compound; symmetry; case; theory; remark; result
junction between gallium arsenide and In0.3125Al0.6875As0.1875P0.8125, strained to Al0.375Ga0.625As (110); -; -; ML-HSE06+SOC; this method failed a lab check; hole barrier from the first layer into the second 0.7 eV
MgSnAsP; I2_12_12_1, orthorhombic; Ge_P defect; ML-r2SCAN+rVV10 with HSE06 band edges; further charges may be stable; transition level above valence band (+1/0) 0.2 eV
glassy Y0.39Nb0.36La0.25O1.86; -; -; ML-r2SCAN with HSE06's shift; "a learned potential made the glass; this method failed a lab check"; estimated Tauc gap 4.6 eV
SrNdGaO4; P2_12_12_1, orthorhombic; -; ML-r2SCAN meta-GGA; without LO-TO splitting; highest zone-center phonon frequency 713 cm-1
γ-Mg2GeO4(110) on top of tetragonal digallium pentatelluride (100); -; -; ML-r2SCAN+rVV10 with HSE06 band edges; -; valence offset (film less substrate) -2.7 eV
LiCuSiS3; Cc; -; ML-r2SCAN meta-GGA; -; static dielectric constant 8
Ag3SiO4; C2/c, monoclinic; V_O[0] defect, μ_O at the O-rich limit; ML-r2SCAN meta-GGA; -; formation energy 2.1 eV
LiEuLuS3; C2/m; (40-1) surface; ML-r2SCAN meta-GGA; -; work function 2.9 eV